# Learned estimates of DFT results

## USe2O9 (space group No. 2)
ML-r2SCAN+rVV10 results
mean lattice thermal conductivity with one isotope of each element at 300 K by the Boltzmann equation in r2SCAN: 1.58 W/(m K)

## NaFr2AsO4 (space group No. 2)
ML-r2SCAN meta-GGA results
mean lattice thermal conductivity with one isotope of each element at 300 K by the Boltzmann equation in r2SCAN: 0.67 W/(m K)